The numbers that follow are not calculations or measurements: all are machine-learned estimates of what the specified method would give. Some random noise has been added.

We report the estimated HSE06 binding energy (positive if they attract) (between neutral defects) for O on Si's site next to interstitial C in zinc-blende SiGe (F-43m, an ordered alloy) as about 3.1 eV.
In this work, the binding energy of the complex for neutral defects (positive if bound) for Bi on F's site next to Sb on Ca's site in CaF2 (Fm-3m) at the estimated HSE06 level is about 5.0 eV.
Within the estimated HSE06 approximation, the binding energy of the complex (positive = bound) for neutral pair from neutral constituents for the (Nb_i–Y_Si) defect complex in Si takes the value 2.2 eV.
Q: What is the estimated r2SCAN relaxed work of separation (cost per unit area of detaching the film, with the impurity on the more favourable face) for thallium(0001) in contact with Ti-terminated 211 MAX-structured Ti2AlC(0001) across an interface containing 1.4e15 atoms/cm² of H (remark: not checked against measurements)? A: about 0.5 J m⁻².
For Se substituting for Ge placed at the platinum digermanide-on-germanium(001) interface (remark: an idealized interface), estimated r2SCAN gives the segregation energy (dopant energy at the best interface site minus that inside the semiconductor) as -2.1 eV.
For the binding energy (neutral pair from neutral constituents, positive means attraction) of the Na–O complex (Na_Ge–O_i) in zinc-blende SiGe (F-43m, an ordered alloy), estimated HSE06 yields 2.2 eV.
Estimated trapping energy (energy released when the neutral cluster binds one more neutral interstitial) for the complex formed when the F interstitial joins a dopant-vacancy complex of composition SbV in silicon (Si) (estimated HSE06): about 2.5 eV.
For As on Ge's site next to Br on Ge's site in diamond-cubic Ge (Fd-3m), the pair binding energy (neutral pair from neutral constituents, energy cost of separating the pair) at the estimated HSE06 level of theory is 1.40 eV.
For the defect-pair binding energy for the nearest-neighbour pair of an added vanadium atom on top of the layer and Ni substituting for Mo in single-layer molybdenum disulfide (remark: all defects neutral), the estimated HSE06 value is about 4.7 eV.
Estimated Eb for neutral defects (energy released on pairing) for the Ru_Ga-Zn_i associate in cubic gallium monoarsenide (estimated HSE06): 0.9 eV.
For the titanium/silicon(110) interface with one Ru atom in an interstitial position (remark: an idealized interface), the energy of segregation (dopant at the optimal interface site minus dopant in the semiconductor) expected from estimated r2SCAN is -2.1 eV.
According to estimated r2SCAN, the relaxed interfacial work of separation for platinum(111) on B-terminated rhenium diboride-structured rhenium diboride (0001) with H at a coverage of 0.43 ML between them (remark: not checked against measurements) equals 2.5 J m⁻².
As for the Ag_Ga-Co_In complex in CuAu-I ordered In0.5Ga0.5As (an ordered alloy), the complex binding energy (neutral pair from neutral constituents, energy cost of separating the pair) with estimated HSE06 comes out at 0.33 eV.
For the binding energy (positive if they attract) (between neutral defects) for an antimony dopant on a germanium site adjacent to a copper dopant on a germanium site in zincblende SiGe (atomically ordered alloy), the estimated HSE06 value is 1.3 eV.
Density functional theory with estimated r2SCAN puts the interface segregation energy (referenced to the dopant inside the semiconductor, negative if the best interface site attracts it) for N substituting for Si at the buried interface of lanthanum monogermanide (relaxed from COD 7222537)-covered silicon(110) (remark: an idealized interface) at -3.5 eV.
